Surrogate-model predictions

| Formula | Functional | Remark | Ideal work of separation [J/m^2] |
|---|---|---|---|
| tetragonal NiF2(100) with an orthorhombic RuSb2(110) overlayer | ML-r2SCAN+rVV10 | - | 0.61 |
| orthorhombic Na3AgO2(001) with a cubic VIr3(100) overlayer | ML-r2SCAN+rVV10 | this method failed a lab check: work of separation | 1.99 |
| tetragonal ZnSnP2(110) with a tetragonal NbPd3(001) overlayer | ML-r2SCAN+rVV10 | this method failed a lab check: work of separation | 2.78 |
| Fm-3m Al(110) on Pa-3 MgTe2(110) | ML-r2SCAN+rVV10 | this method failed a lab check: work of separation | 1.09 |
| trigonal MgBr2(0001) with a cubic PdCu3(100) overlayer | ML-r2SCAN+rVV10 | this method failed a lab check: work of separation | 0.35 |
| trigonal TiSe2(0001) with a cubic Ti3InN(100) overlayer | ML-r2SCAN+rVV10 | - | 1.74 |
| Im-3m Nb(110) on R-3m Sb2Te2Se(0001) | ML-r2SCAN+rVV10 | this method failed a lab check: work of separation | 2.11 |
| cubic Ac(111) with a tetragonal Pt2Si(101) overlayer | ML-r2SCAN+rVV10 | - | 3.44 |
| hexagonal Be(0001) with a cubic LiGa(100) overlayer | ML-r2SCAN+rVV10 | - | 1.82 |
| monoclinic YNbO4(010) with an orthorhombic MgTi2O5(001) overlayer | ML-r2SCAN+rVV10 | - | 1.19 |
| rhombohedral PdCoO2(01-15) with a cubic YPt3(111) overlayer | ML-r2SCAN+rVV10 | - | 2.65 |
| Pm-3m MgPd(110) on Pnnm Ti2Se(100) | ML-r2SCAN+rVV10 | - | 2.25 |
| P6222 NbSi2(10-10) on I4/mcm Ta2Ni(101) | ML-r2SCAN+rVV10 | - | 4.96 |
| trigonal CaI2(0001) with a tetragonal NbGa3(001) overlayer | ML-r2SCAN+rVV10 | this method failed a lab check: work of separation | 0.21 |
| Fm-3m Cu(111) on P4/mmm K2PtCl4(001) | ML-r2SCAN+rVV10 | this method failed a lab check: work of separation | 0.22 |
| rhombohedral PdCoO2(01-15) with a monoclinic TaSb2(20-1) overlayer | ML-r2SCAN+rVV10 | - | 2.37 |
| rhombohedral LaAlO3(10-14) with a cubic TbHg(110) overlayer | ML-r2SCAN+rVV10 | this method failed a lab check: work of separation | 1.93 |
| orthorhombic Fe3Al2Si4(010) with a hexagonal Re(10-11) overlayer | ML-r2SCAN+rVV10 | - | 4.15 |
| Cmcm Pd3Te2(010) on P21/m HfTe3(001) | ML-r2SCAN+rVV10 | - | 0.99 |
| C2/c NdB3O6(10-1) on Pnma SrHfO3(101) | ML-r2SCAN+rVV10 | - | 1.52 |
| tetragonal TiH2(112) with a hexagonal Zr(10-11) overlayer | ML-r2SCAN+rVV10 | - | 2.75 |
| Pnma NiSi(001) on P-3m1 TiTe2(0001) | ML-r2SCAN+rVV10 | - | 0.89 |
| Im-3m Ta(110) on Pm-3m NiAl(110) | ML-r2SCAN+rVV10 | - | 4.33 |
| W(110) on top of Ti-terminated 211 MAX-type Ti2SC(0001) | ML-r2SCAN+rVV10 | this method has passed no lab check, and failed one on pairs that react | 4.99 |